Estimates for ideal, clean interfaces

Crystal & Functional & Work of separation [J/m²] \\
\hline
Ni3P(110)/Y2BiO2(101) interface & estimated r2SCAN+rVV10 & 1.36 \\
WSi2(001)/Ni3P(110) interface & estimated r2SCAN+rVV10 & 3.25 \\
R-3m CdCN2(01-12) on I-42m Ag2ZnSnS4(001) & estimated r2SCAN+rVV10 & 0.52 \\
P63/mmc TaS2(0001) on P6/mmm ScB2(10-11) & estimated r2SCAN+rVV10 & 2.03 \\